Estimates, from a fitted model

For each compound: ML-estimated highest phonon frequency [cm⁻¹]; ML-estimated formation enthalpy [eV/atom]; ML-estimated hardness H [GPa]
CsSi2AsO7 is 1169 -2.49 6.5
Li3Rb2F5 is 365 -3.08 0.74
GeBr0.4Cl1.6 is 302 -0.86 0.64
Zn2Sb1.7P0.3O7 is 958 -1.80 7.9
CuLiC2 is 1973 0.21 4.02
MnCa3BaH15 is 1755 -0.41 3.25
Rb2Cu(WO4)2 is 986 -2.10 5.4
BaHfSe3 is 246 -1.88 2.32
ScBr3 is 283 -1.99 0.93
ScBa2BrO3 is 598 -3.32 3.67
Te0.98S0.02 is 176 -0.02 0.71
Nd2Na2Ge3O10 is 832 -2.61 6.5
CaZn3Te4Pb6O21 is 765 -1.48 5.1
Ca2Fe0.37Ni0.63TeO6 is 745 -2.29 7.5
Al0.002Zn0.982Cr2.006Fe0.002O4 is 683 -2.30 12.8
Au12Li is 200 -0.05 1.60
AlCaCl5 is 450 -2.23 0.98
YbSi6 is 473 -0.19 8.1
Hf3N is 535 -1.07 8.1
Eu2Sb2O7 is 717 -2.54 10.5
Bi2Ta is 166 -0.03 2.04
Mg1.49Fe0.51SiO4 is 994 -2.95 8.3
Mo6Ta is 263 -0.09 3.49
SnBr0.8I1.2 (No. 62) is 158 -0.63 0.448